Machine-learning estimates, not calculations

According to surrogate r2SCAN meta-GGA, bismuth diffusing interstitially in Al₂O₃ in C2/m, No. 12 (θ-phase, charge state +5) has a migration barrier of 2.43 eV.

At the ML-estimated HSE06 hybrid DFT level, silicon substituting for hafnium neighboring the vanadium interstitial in o-HfO₂ in Pca2₁, No. 29 shows a binding energy E_b (energy cost of separating the pair) for Si_{Hf}⁰ + vanadiumᵢ⁻¹ → (Si_{Hf}-vanadiumᵢ)⁻¹ of 1.55 eV.

According to surrogate r2SCAN meta-GGA, Cu migration by the vacancy mechanism in GaN in P63mc (wurtzite, on Ga's site, paired with a vacancy of Ga, charge -4) has a migration barrier of 2.16 eV.

According to surrogate HSE06 hybrid DFT, the copper interstitial neighboring the potassium interstitial (Cuᵢ–Kᵢ) in diamond cubic Si has a binding energy E_b (energy cost of separating the pair) for Cuᵢ⁺¹ + Kᵢ⁺¹ → (Cuᵢ-Kᵢ)⁺² of -0.2 eV.

At the estimated HSE06 hybrid DFT level, nitrogen substituting for carbon neighboring palladium substituting for silicon (N_{C}–Pd_{Si}) in β-SiC shows a binding energy E_b (energy cost of separating the pair) for N_{C}⁺¹ + Pd_{Si}⁻² → (N_{C}-Pd_{Si})⁻¹ of 1.81 eV.

At the ML-estimated HSE06 hybrid DFT level, calcium substituting for aluminum neighboring iron substituting for aluminum (Ca_{Al}–Fe_{Al}) in wurtzite AlN in P6₃mc, No. 186 shows a binding energy E_b (energy cost of separating the pair) for Ca_{Al}⁻¹ + Fe_{Al}⁰ → (Ca_{Al}-Fe_{Al})⁻¹ of 0.16 eV.

At the ML-HSE06 hybrid DFT level, cadmium substituting for lanthanum neighboring the fluorine interstitial (Cd_{La}–Fᵢ) in hexagonal La₂O₃ (remark: shallow levels aren't counted) shows a trap level E_t − E_v (-1/0) of 1.14 eV.